ML-r²SCAN predicts that CsSnP3 [R-3m] has a mh of 0.9 m₀. ML-r²SCAN predicts that Np2Na3SbO9 [P312] has a mh of 9 m₀. ML-r²SCAN predicts that TcSr4O6 [R-3c] has a mh of 7 m₀. ML-r²SCAN predicts that cesium hexabromostannate(IV) (Cs2SnBr6) [Fm-3m] has a mh of 1.9 m₀. ML-r²SCAN+rVV10 gives AlRbAs [C2/m] a mh of 0.7 m₀. ML-r²SCAN+rVV10 predicts that C6H8CaN2O8W2 [P-1] has a mh of 12 m₀. ML-r²SCAN predicts that MgAg2O2 [C2/m] has a mh of 1.2 m₀. ML-r²SCAN predicts that Fe2V10Am3Ho5O40 [P-3m1] has a mh of 30 m₀. ML-r²SCAN gives NbCaO3Cl [P1] a mh of 4 m₀. ML-r²SCAN gives Hg2Rb3Cs3H5F5 [P-1] a mh of 5 m₀. ML-r²SCAN predicts that ScCuCaNaGe4O12 [C2] has a mh of 13 m₀. ML-r²SCAN gives TaCa2N3 [Cmce] a mh of 1.2 m₀. ML-r²SCAN+rVV10 predicts that Ga3AlSr2Te2S6 [P-1] has a mh of 1.2 m₀. ML-r²SCAN+rVV10 gives InSCl [P21/c] a mh of 2.5 m₀. ML-r²SCAN+rVV10, averaged at 300 K predicts that HfSi7Te2S14 [P-43m] has a ⟨mh*⟩ of 4 m₀. ML-r²SCAN predicts that NaY(SO4)2 [P21/m] has a mh of 6 m₀. ML-HSE06 with spin-orbit coupling where it matters, averaged at 300 K, over all directions predicts that Mg2Si3Hg4Ge3P12 [I-4] has an average effective mass of holes with the HSE06 hybrid functional of 0.6 m₀. ML-r²SCAN+rVV10 gives scandium thiophosphate (ScPS4) [P-1] a mh of 1.8 m₀. ML-HSE06 with spin-orbit coupling where it matters, averaged at 300 K, over all directions predicts that SnSr2S4 [P21/c] has an average effective mass of holes with the HSE06 hybrid functional of 1.8 m₀. ML-r²SCAN gives YBiAs2O8 [I-4m2] a mh of 1.2 m₀. ML-r²SCAN+rVV10 gives Sr7PPb2N2Cl9 [P42/mnm] a mh of 0.7 m₀. an ML model of a calculation of effective masses (r²SCAN on HSE06's structure, without spin-orbit coupling) gives TiP2N4 [Fd-3m] a ⟨mh*⟩ of 0.9 m₀. ML-r²SCAN+rVV10 gives MgTlNaBr6 [P-31c] a mh of 4 m₀. ML-r²SCAN predicts that CsNpTaO6 [Imma] has a mh of 24 m₀. ML-r²SCAN predicts that Cr3GaMn2O8 [R-3m] has a mh of 5 m₀. ML-r²SCAN predicts that Ti2AgO4I [P4/mmm] has a mh of 0.8 m₀. ML-r²SCAN+rVV10 predicts that Ba6TeSe3S2 [C2/m] has a mh of 0.8 m₀. ML-r²SCAN gives U2AcRb3O9 [P-3m1] a mh of 2.0 m₀. ML-r²SCAN predicts that KTl4Mo3Br3O13 [P-1] has a mh of 2.8 m₀. ML-r²SCAN+rVV10 predicts that InLi7Sr7K14Cl36 [P3m1] has a mh of 13 m₀. ML-r²SCAN+U gives Th4Fe2Ca3O14 [R32] a mh of 4 m₀. ML-r²SCAN+U predicts that BiMg2V3O12 [C2/c] has a mh of 7 m₀.